## N₂₀H₈Te₂ (space group Pca2₁)
ML-r2SCAN+rVV10 results
electron effective mass: 3.9 mₑ

## Ta₃W/HfO₂ interface
ML-DFT (r2SCAN) results
remark: a learned potential made the glass; this method failed a lab check
EWF: 3.75 eV

## Nb-W-Mo compound NbW₅Mo₂ (space group I4/mmm)
ML-DFT (r2SCAN) results
rigidity modulus: 140 GPa

## a-Sb₃₃Se₃₂S₂₅Si₁₀
ML-r2SCAN+rVV10 results
remark: a learned potential made the glass
ΔE_form: -0.27 eV/atom

## WB (001) on a Ni₃Sn₄ (100) substrate
ML-r2SCAN+rVV10 results
remark: this method failed a lab check
work of separation (WoS): 3.16 J m⁻²

## β-Al1.25In0.5Ga0.25O3/β-AlIn0.25Ga0.75O3 on β-Ga2O3(010)
an ML model of a dielectric-dependent hybrid + SOC results
remark: this method failed a lab check
barrier height for electrons going from β-Al₁.₂₅In₀.₅Ga₀.₂₅O₃ to β-AlIn₀.₂₅Ga₀.₇₅O₃: 0.23 eV

## copper tantalum telluride Cu₃TaTe₄ (space group I4̄2m)
ML-r2SCAN+rVV10 results
bulk elastic modulus: 51.9 GPa

## Zn0.375Mg0.625S0.9375Te0.0625/MgS on InP(001)
ML-HSE06 + SOC results
remark: this method failed a lab check
barrier height for electrons going from Zn₀.₃₇₅Mg₀.₆₂₅S₀.₉₃₇₅Te₀.₀₆₂₅ to MgS: 0.30 eV

## Cs-Ca-Mg-Bi compound Cs₂CaMgBi₂ (space group P4̄m2)
ML-DFT (r2SCAN) results
electronic contribution to the dielectric constant: 7.16

## β-W (100) on a MgNb₂O₆ (100) substrate, coincidence cell 2
ML-r2SCAN+rVV10 results
remark: this method failed a lab check
work of separation (WoS): 2.37 J m⁻²

## ordered CuGa₀.₅Al₀.₅SeS (space group C2/m)
ML-DFT (r2SCAN) results
isotope-pure κph at room temperature, averaged over directions (BTE, r2SCAN): 5.9 W/mK

## barium germanide Ba₂Ge (space group Pnma), gallium atom occupying a germanium lattice site, in the growth environment that most promotes this defect
ML-r2SCAN with HSE06 band edges results
remark: further charges may be stable
defect formation energy at mid-gap: 0.31 eV

## amorphous As29Si18Se31Te22
ML-r2SCAN+D3 results
remark: a learned potential made the glass
energy of formation per atom: -0.09 eV/atom

## La-Mg-Pt-Zn compound LaMgPtZn₂ (space group R3c), magnesium vacancy hopping, path: the easiest
ML-r2SCAN on a learned potential's paths results
Em: 1.04 eV

## BiMo2O7 (space group Pnma), (121) surface
ML-r2SCAN+rVV10 results
surface energy per unit area: 0.67 J m⁻²

## C₁₀H₉YO₄ (space group P1̄)
ML-r2SCAN+rVV10 results
effective mass of a hole (m*h): 7.6 mₑ

## yttrium zirconium nickel phosphide YZrNi₂P₂ (space group P6₃/mmc)
ML-DFT (r2SCAN) results
average linear thermal expansion coefficient at room temperature: 9.4 ppm/K

## KLa3SnTe3 (space group I4132)
ML-r2SCAN+rVV10 results
heat of formation: -1.56 eV/atom

## AgBeAsO₄ (space group I4̄), silicon atom occupying an arsenic lattice site
ML-r2SCAN with HSE06 band edges results
remark: further charges may be stable
trap level Et − Ev (0/-): 1.65 eV

## La0.5Y0.5ScO3/NaSbO3 on AgTaO3(001)
an ML model of a dielectric-dependent hybrid + SOC results
remark: this method failed a lab check
barrier height for electrons going from La₀.₅Y₀.₅ScO₃ to NaSbO₃: -3.89 eV

## BaZnTe₂O₇ (space group Ama2)
ML-DFT (r2SCAN) results
heat of formation: -1.69 eV/atom

## amorphous Be0.8Zr0.2O1.2 on Ga2AsP
ML-r2SCAN with hybrid band edges results
remark: a learned potential made the glass; this method failed a lab check
barrier height for electrons going from Ga₂AsP to Be₀.₈Zr₀.₂O₁.₂: 2.18 eV

## bismuth indium telluride BiIn₃Te₆ (space group P3̄1c)
ML-r2SCAN+rVV10 results
electron effective mass: 0.31 mₑ

## zinc calcium nitride ZnCa₂N₂ (space group R3̄m)
ML-DFT (r2SCAN) results
εs: 11.7

## ordered Hg₀.₃Cd₀.₇Cl₂ (space group C2/m), (100) surface
ML-r2SCAN+rVV10 results
valence band maximum below the vacuum level: 7.66 eV

## Al6Cu3Sn4Ge2As15 (space group C2)
ML-DFT (r2SCAN) results
rigidity modulus: 38.7 GPa

## In0.1875Ga0.8125As0.3125Sb0.6875/In0.125Al0.75Ga0.125As0.1875Sb0.8125 on InAs(001)
ML-HSE06 + SOC results
remark: this method failed a lab check
barrier height for electrons going from In₀.₁₈₇₅Ga₀.₈₁₂₅As₀.₃₁₂₅Sb₀.₆₈₇₅ to In₀.₁₂₅Al₀.₇₅Ga₀.₁₂₅As₀.₁₈₇₅Sb₀.₈₁₂₅: 0.80 eV

## Ca solute in Ru at 550 K
ML-DFT (r2SCAN) results
segregation free energy at grain boundaries (ΔF_seg): -1.16 eV

## interface of LaAl₀.₅Ga₀.₅O₃ with KTaO₃ on K₀.₅Ag₀.₅TaO₃(001)
an ML model of a dielectric-dependent hybrid + SOC results
remark: this method failed a lab check
barrier height for holes going from LaAl₀.₅Ga₀.₅O₃ to KTaO₃: 0.21 eV

## Ra₂GeIr₃O₁₂ (space group R3̄m)
ML-hybrid DFT (HSE06) results
predicted band gap: 0.04 eV

## Ni2NbSn (space group Fm-3m)
ML-r2SCAN+rVV10 results
predicted band gap: 0.00 eV

## Ca-In-Sn compound Ca₂In₃Sn₅ (space group Cmc2₁)
ML-DFT (r2SCAN) results
predicted band gap: 0.00 eV